Within ML-HSE06+SOC, In0.25Ga0.75As0.25Sb0.75/In0.3125Al0.375Ga0.3125As0.3125Sb0.6875 on GaSb(001) (remark: this method failed a lab check) is found to have a conduction band lineup (second layer measured from the first layer) of 0.3 eV.

La2Zr12SiIr8Os3 (space group I-42m) was studied in ML-DFT-r2SCAN, where its bulk modulus K equals 160 GPa.

Within ML-DFT-HSE06, a F_Sn center in cubic F6SnSr (space group Fm-3m) (remark: further charges may be stable) is found to have a transition level ε(0/1+) measured from the VBM of 1.9 eV.

Interstitial H in HfZr3O8 (space group P1) was studied in an ML model of the study of a defect (r2SCAN, against HSE06's band edges) (remark: further charges may be stable), where its mid-gap defect formation energy in the most favourable chemical-potential limit equals 1.0 eV.